# Surrogate-model predictions for known or invented materials (not first-principles results)

Within ML-r2SCAN+rVV10 with HSE06 band edges, monolayer HfSe2 on PtTe (remark: this method failed a lab check) is found to have an electron barrier of 0.26 eV.
Within ML-r2SCAN, AlSc3N (Pm-3m, cubic) is found to have a bulk modulus of 117 GPa.
Within ML-r2SCAN+rVV10, bilayer NbCoTe4 (remark: this method failed a lab check) is found to have a work of separation of 0.365 J/m².
Within ML-HSE06, TiLi3KTe4 (P-43m, cubic) is found to have an estimated band gap of 2.42 eV.
Within ML-r2SCAN+rVV10 with HSE06 band edges, the rhombohedral Ba2NF(10-14)/zinc-blende AlSb(110) interface is found to have a valence offset (film less substrate) of -0.41 eV.
a-Hf0.68Zr0.32OxNy (N/(N+O) = 0.24) was studied in ML-r2SCAN with HSE06's shift (remark: a learned potential made the glass; this method failed a lab check), where its estimated Tauc gap equals 3.65 eV.
Al3B2 (P-3m1, trigonal) was studied in ML-r2SCAN, where its bulk modulus equals 126 GPa.
the Cu3Au(111)–B-terminated ScB2(11−21) (aluminium diboride type) interface was studied in ML-r2SCAN+rVV10 (remark: this method failed a lab check), where its work of separation equals 3.27 J/m².
Within ML-r2SCAN, GdNa2KO3 (Pnma, orthorhombic) is found to have an electronic permittivity of 3.21.
Within ML-r2SCAN, SnIn3Sm3Pr2 (C2, monoclinic) is found to have a plasma frequency of 1.91 eV.
Within ML-r2SCAN+U, VMn2Li4Si3O14 (P1, triclinic) is found to have a hole mass of 7.2 m_e.
a-Ge27S34Te39 was studied in ML-r2SCAN+rVV10 (remark: a learned potential made the glass), where its density equals 4.25 g/cm³.
Within ML-r2SCAN+rVV10, C6H12Li2O12Ba2 (P-1, triclinic) is found to have an estimated band gap of 5.14 eV.
Within ML-r2SCAN, Nb2Sc4Si3N3 (C2/c, monoclinic) is found to have a plasma frequency of 2.84 eV.
Within ML-r2SCAN+rVV10, C4H16Br6P2Sn (Pnnm) is found to have a hole mass of 1.78 m_e.
Within ML-r2SCAN, the (100) facet of WCa3Sb3 (Cmcm, orthorhombic) is found to have a work function of 3.74 eV.
SnMg2S4 (R-3, rhombohedral) (temp. 300 K) was studied in ML-r2SCAN+rVV10, where its isotopically pure lattice thermal conductivity equals 3.5 W/(m K).
Within ML-r2SCAN, a neutral Sn vacancy in Rh2VSn (I4/mmm) (Sn-rich) is found to have a defect formation energy of 2.61 eV.
Os(0001) on SrO-ended SrTiO3(001) (cubic perovskite structure) was studied in ML-r2SCAN+rVV10 (remark: this method failed a lab check), where its work of separation equals 0.82 J/m².
Ca4K2GeAs2 (I4/mmm, tetragonal) (temperature: 300) was studied in ML-r2SCAN, where its mean lattice thermal conductivity with one isotope of each element at 300 K by the Boltzmann equation in r2SCAN equals 1.95 W/(m K).
Within ML-r2SCAN with HSE06 band edges, Li at the Mg position (Li_Mg) in MgP2O6 (magnesium metaphosphate) (Cc, monoclinic) (at the allowed chemical potentials that minimize its formation energy) (remark: further charges may be stable) is found to have a formation energy with Fermi level in mid gap of -0.41 eV.
The (001) facet of Se8Te (C2, monoclinic) was studied in ML-r2SCAN+rVV10, where its surface energy equals 0.19 J/m2.
The (110) facet of GaHf2Si2 (Immm, orthorhombic) was studied in ML-r2SCAN, where its work function equals 4.34 eV.
The interchange of one La atom and one Mg atom in WMgLa4 (F-43m, cubic) (charge: 0) was studied in ML-r2SCAN, where its energy to exchange two nearby atoms equals 0.60 eV.
Within ML-RPBE, the (116) facet of Bi3Pd3Sr2 (Immm, orthorhombic) is found to have an adsorption energy of H by RPBE of 0.15 eV.
Within ML-r2SCAN+rVV10 with HSE06 band edges, a Zr(0001) contact to single-layer phosphorene (remark: this method failed a lab check) is found to have an electron barrier of 0.80 eV.
Within ML-r2SCAN, the V3Si/a-HfO2 interface (remark: a learned potential made the glass; this method failed a lab check) is found to have an effective work function of 3.83 eV.
Within ML-r2SCAN, the crystalline MoPd/a-ZrO2 interface, with 7 interfacial O atoms per nm² (remark: a learned potential made the glass) is found to have a unrelaxed work of separation of 2.40 J/m².
CaGe3Te4 (R3m) was studied in ML-r2SCAN+rVV10, where its shear modulus equals 23.5 GPa.
Within ML-r2SCAN, the crystalline MoW/a-ZrO2 interface, with 7 interfacial O atoms per nm² (remark: a learned potential made the glass) is found to have a unrelaxed work of separation of 2.81 J/m².
Within ML-r2SCAN+rVV10, Rb2Li3Ca4Pb6Cl25 (C2/c) is found to have an estimated band gap of 4.32 eV.
Within ML-r2SCAN+rVV10, the (310) surface of Sr18LiBi9O8 (I4/mmm) is found to have a surface energy of 0.74 J/m2.